Sc2Ti2O7 (C2/m), Nb on Ti's site by an ML model of the study of a defect (r²SCAN, against HSE06's band edges) (remark: further charges may be stable) => ΔH$_{f}$ of the defect at E$_{F}$ = E$_{VBM}$ + E$_{g}$/2 in its most favorable growth limit -0.39 eV